Compound  Space group  Functional  Remark  Result
(116)-oriented Gd5Ta2Ti4Ge8 surface  I4/mmm, tetragonal  ML-r2SCAN+rVV10  -  surface energy γ 1.76 J/m^2
a-Ca0.9Y0.1O1.05/Si  -  ML-r2SCAN with hybrid band edges  a learned potential made the glass; this method failed a lab check  CBM of Ca0.9Y0.1O1.05 relative to Si 1.14 eV
(13-1)-oriented RbAlCl3 surface  P2_1/c, monoclinic  ML-r2SCAN+rVV10  -  surface energy γ 0.18 J/m^2
(221)-oriented Ba8P17Pb7Br4N29 surface  Cc, monoclinic  ML-r2SCAN meta-GGA  -  ionization potential 4.36 eV
NaFe4SnSb3  P-43m, cubic  ML-r2SCAN+rVV10  -  bulk modulus B 60 GPa
a-Sr0.86Bi0.14O1.07  -  ML-r2SCAN+rVV10  a learned potential made the glass  mass density ρm 5.11 g/cc
strontium in palladium at 900 K  -  ML-r2SCAN meta-GGA  -  grain-boundary segregation free energy ΔG_seg -0.99 eV
CaTiO3 (calcium titanium trioxide)  P2_1/c, monoclinic  ML-r2SCAN meta-GGA  -  electron band mass 3.1 m0
orthorhombic ScAlN2(010) [wurtzite (10-10)] grown on cubic NaCl(100)  -  ML-r2SCAN+rVV10  this method failed a lab check  work of interfacial separation 0.71 J/m^2
SrY3CrWN7  Cc, monoclinic  ML-r2SCAN meta-GGA  -  shear elastic modulus 58 GPa
Pt(001)/B-terminated HfB2(0001) interface  -  ML-r2SCAN+rVV10  this method failed a lab check  work of separation (WoS) 5.02 J/m^2
Mg4Ni2SnGe  P-6m2  ML-r2SCAN meta-GGA  -  bulk modulus B 80 GPa
(011)-oriented Er2OS2 surface  P2_1/c, monoclinic  ML-r2SCAN+rVV10  4f levels left out  ionization potential 5.84 eV
(010)-oriented Ti2Be2Ru surface  Cmmm, orthorhombic  ML-BEEF-vdW, on RPBE's structures  -  H adsorption energy (BEEF-vdW) -0.86 eV
IrSn2 deposited on diamond(110)  -  ML-r2SCAN meta-GGA  -  interfacial energy 4.47 J/m^2
Rb2KCaCl5  P3m1, trigonal  ML-r2SCAN+rVV10  -  ΔHf -2.45 eV atom⁻¹